Neural-network predictions for possibly hypothetical materials:

When the potassium magnesium fluoride (110) (cubic perovskite type)/aluminum (001) interface is calculated with ML-r2SCAN+rVV10 (remark: this method failed a lab check), the separation work is 0.52 J/m^2.